Crystal	Functional	Remark	n-type Schottky barrier height [eV]
cubic ScS (100)/orthorhombic PbCl2 (001) stack	ML-r2SCAN+rVV10 with HSE06 band edges	this method failed a lab check	0.21
rhombohedral Ni3S2 (10-11)/tetragonal ZnGa2Se4 (001) stack	ML-r2SCAN+rVV10 with HSE06 band edges	this method failed a lab check	1.37
fluorite-type PrH2 (111)/half-Heusler VFeSb (110) stack	ML-r2SCAN+rVV10 with HSE06 band edges	this method failed a lab check; 4f levels left out	0.63
cubic MgPd (110)/monoclinic BiSe2 (10-1) stack	ML-r2SCAN+rVV10 with HSE06 band edges	this method failed a lab check	0.30
cubic TmMg (100)/cubic PbS (110) stack	ML-r2SCAN+rVV10 with HSE06 band edges	this method failed a lab check; 4f levels left out	-0.01
P-3m1 Sc2C(01-11) on I-42d CuPN2(110)	ML-r2SCAN+rVV10 with HSE06 band edges	this method failed a lab check	1.88
orthorhombic V6Si5 (010)/tetragonal PbTiO3 (100) stack	ML-r2SCAN+rVV10 with HSE06 band edges	this method failed a lab check	0.47
hcp Os (0001)/thortveitite-type Lu2Si2O7 (110) stack, coincidence cell 2	ML-r2SCAN+rVV10 with HSE06 band edges	this method failed a lab check	2.51
β-W (111)/orthorhombic Si2CN4 (100) stack	ML-r2SCAN+rVV10 with HSE06 band edges	this method failed a lab check	2.94
D022 NbGa3 (112)/rock-salt MgO (100) stack, coincidence cell 2	ML-r2SCAN+rVV10 with HSE06 band edges	this method failed a lab check	3.22
P63/mmc Mg(0001) on I-42d SiO2(101)	ML-r2SCAN+rVV10 with HSE06 band edges	this method failed a lab check	2.27
cubic CoSi2 (111)/cubic K2SnCl6 (111) stack	ML-r2SCAN+rVV10 with HSE06 band edges	this method failed a lab check	0.57